Estimates, from a fitted model

For each compound: ML-estimated elastic constant C44 [GPa]; ML-estimated bulk modulus [GPa]; ML-estimated Debye temperature [K]; ML-estimated total thermal conductivity [W/(cm K)]
lead cadmium niobium oxide PbCd₀.₁₈Nb₀.₈₂O₃ = 48, 91, 300, 0.0114
Ta5Nb6Mo21 = 79, 244, 370, 0.82
yttrium fluoride YF₂ = 32, 85, 386, 0.100
TiSiO₄ = 90, 173, 727, 0.061
copper cobalt oxide Cu₂.₄₃Co₀.₅₇O₄ = 47, 137, 402, 0.0436
Mn₀.₆Zn₃.₄ intermetallic = 55, 86, 335, 0.230
thulium nitride TmN₁₂ = 9, 16.4, 241, 0.0242
CuNiIn₂ intermetallic = 50, 95, 275, 0.59
Ge3Rh = 58, 125, 347, 0.101
Fe₀.₉₅As₁.₀₅O₃ = 30, 68, 367, 0.0353
gallium oxide GaO [F-43m] = 49, 110, 378, 0.238
Ti0.11Al1.89 = 42, 80, 467, 0.416
magnesium zinc gallium nitride MgZn₂GaN₃ = 62, 143, 510, 0.075
Cu₀.₉₃Au₀.₀₇ intermetallic = 74, 147, 321, 2.48
LiCs2BiBr6 [Fm-3m] = 9, 16.5, 135, 0.00272
manganese iron oxide Mn₀.₀₀₉₅Fe₀.₉₄₀₅O = 47, 154, 446, 0.062
cesium antimonide CsSb₃ = 7.5, 12.1, 120, 0.0089
LuMgNi₄ intermetallic = 73, 137, 343, 0.255
Gd2YFeH2O5 = 47, 116, 380, 0.0189
B₂Ni = 120, 241, 743, 0.496
GaSb₀.₀₅P₀.₉₅ = 70, 85, 429, 0.341
MnBrCu₂ = 22, 54, 200, 0.082
sodium magnesium fluoride Na₂MgF₄ = 32, 58, 498, 0.0494
Al2RhNi = 110, 181, 458, 0.492